{"compound": "YMg₃MnSb", "space_group": "F4̄3m, #216", "method": "ML-r2SCAN+rVV10", "predicted band gap [eV]": 0.0}
{"compound": "Ti₂AlN MAX phase(0001) surface", "method": "ML-DFT (LDA)", "surface energy [J/m2]": 2.5}
{"compound": "In₀.₄₃₇₅Al₀.₅₆₂₅As₀.₄₃₇₅P₀.₅₆₂₅–Ga₀.₉₃₇₅Al₀.₀₆₂₅Sb heterointerface on a (110) GaSb substrate", "method": "ML-HSE06 + spin-orbit coupling", "remark": "this method failed a lab check", "hole barrier from the first layer into the second [eV]": -0.8}
{"compound": "titanium tungsten oxide glass (Ti₀.₅₆W₀.₄₄O₂.₄₄)", "method": "ML-r2SCAN+rVV10", "remark": "a learned potential made the glass", "Young's modulus [GPa]": 63}
{"compound": "amorphous Si1O0.44N1.04 on Ge7Sn", "method": "ML-r2SCAN with hybrid band edges", "remark": "a learned potential made the glass; this method failed a lab check", "electron barrier [eV]": 3.4}
{"compound": "NaLiF₂", "space_group": "R32, #155", "method": "ML-DFT-HSE06", "predicted band gap [eV]": 9.2}
{"compound": "C₇H₁₁NO₄S", "space_group": "P1̄, #2", "method": "ML-HSE06, on the structure from r2SCAN", "electronic permittivity in HSE06": 2.6}
{"compound": "YNb3N6", "space_group": "P21/m", "system": "N vacancy", "method": "ML-r2SCAN with HSE06 band edges", "remark": "further charges may be stable", "transition level above valence band (+1/0) [eV]": 1.3}
{"compound": "potassium triniobate", "space_group": "P2₁/c, #14", "method": "ML-DFT-HSE06", "predicted band gap [eV]": 4.6}
{"compound": "Zr₁₇SiAgS₁₀", "space_group": "P1, #1", "method": "ML-DFT-r2SCAN", "shear modulus [GPa]": 63}
{"compound": "AgMg₂GaS₄", "space_group": "I4̄2m, #121", "method": "ML-DFT-r2SCAN", "mean lattice thermal conductivity with one isotope of each element at 300 K by the Boltzmann equation in r2SCAN [W/(m K)]": 3}
{"compound": "S-Te-Si glass (22 at.% Te and 7 at.% Si, balance S)", "method": "an ML model of a learned potential", "density [g/cm³]": 3.0}
{"compound": "S-Ge-Se glass (33 at.% Ge and 30 at.% Se, balance S)", "method": "ML-r2SCAN+rVV10", "remark": "a learned potential made the glass", "density [g/cm³]": 3.4}
{"compound": "Na₄CrRh₃S₈", "space_group": "R3̄m, #166", "system": "Cr on the Na site (Cr_Na)", "method": "ML-DFT-HSE06", "remark": "further charges may be stable", "transition level above valence band (+1/0) [eV]": 1.4}
{"compound": "film of GaSb(100) on CdCN₂(112̄0)", "method": "ML-r2SCAN+rVV10", "remark": "this method failed a lab check", "work of separation [J/m²]": 0.8}
{"compound": "HfZrRhCu", "space_group": "F4̄3m, #216", "method": "ML-DFT-r2SCAN", "plasma frequency [eV]": 4.4}